Machine-learning estimates, not calculations

The Sb interstitial in the +1 charge state in monoclinic ZrO2 was studied in ML-predicted r2SCAN, where its long-range migration barrier equals 2.42 eV.